Surrogate-model predictions

According to ML-r2SCAN+rVV10, the cubic Fe(110)/monoclinic Nb6C5(11-1) interface has a W_sep of 3.73 J/m². At the ML-r2SCAN+rVV10 level, the tetragonal FePt(001)/rhombohedral RbSmO2(10-11) interface (remark: this method failed a lab check: work of separation) shows a W_sep of 0.75 J/m². According to ML-r2SCAN+rVV10, the tetragonal Pt2Si(100)/tetragonal TiAl(110) interface has a W_sep of 3.72 J/m². At the ML-r2SCAN+rVV10 level, the cubic NdHg(100)/cubic Al(111) interface shows a W_sep of 2.08 J/m². At the ML-r2SCAN+rVV10 level, the cubic TiTc(110)/cubic LaZn(110) interface shows a W_sep of 2.96 J/m². According to ML-r2SCAN+rVV10, the cubic V3Ge(111)/hexagonal Hf(10-11) interface has a W_sep of 4.11 J/m². At the ML-r2SCAN+rVV10 level, Immm LiC(011) on Cmc21 Si2N2O(110) shows a W_sep of 1.93 J/m². According to ML-r2SCAN+rVV10, R-3m SrCN2(01-12) on Ibam Ba2ZnAs2(010) has a W_sep of 0.5 J/m². According to ML-r2SCAN+rVV10, the tetragonal Sn(100)/tetragonal CdSnP2(110) interface (remark: this method failed a lab check: work of separation) has a W_sep of 0.88 J/m². At the ML-r2SCAN+rVV10 level, the trigonal Sm2O2Se(01-11)/orthorhombic La3TaO7(100) interface shows a W_sep of 0.73 J/m². According to ML-r2SCAN+rVV10, the orthorhombic NiGe(001)/cubic BaTe(100) interface (remark: this method failed a lab check: work of separation) has a W_sep of 0.74 J/m². According to ML-r2SCAN+rVV10, the tetragonal Hf3Ge2(110)/orthorhombic BaPd(111) interface has a W_sep of 2.37 J/m².